# Neural-network predictions for real and hypothetical materials

Nb2PdSi2Bi2 (P-4m2) / ML-DFT (r2SCAN) / predicted bandgap 0.0 eV
monoclinic ZnP$_2$ (P2$_1$/c, No. 14) / ML-DFT (r2SCAN) / isotopically pure average lattice thermal conductivity at room temperature (r2SCAN, BTE) 19 W/(m K)
monoclinic LiTi$_6$O$_{12}$ (11-1) surface (P2/m, No. 10) / ML-DFT (r2SCAN) / surface energy σ 0.8 J m⁻²
tetragonal CsKPdH$_2$ (I4mm, No. 107) / ML-DFT (r2SCAN) / average electron effective mass 0.6 m_e